- La4Ti3O12(10-14)/CZTS(100): ML-r2SCAN+rVV10 with HSE06 band edges valence offset (film less substrate) -1.9 eV